Predictions of a model fitted to DFT for possibly hypothetical materials.

ML-r2SCAN meta-GGA run on monoclinic Cu16MgHg7Ge8S32(31-2) surface (Cm) finished: ionisation energy = 5.28 eV
ML-r2SCAN meta-GGA run on tetragonal SnBiOF3(112) surface (P4/nmm) finished: ionisation energy = 5.66 eV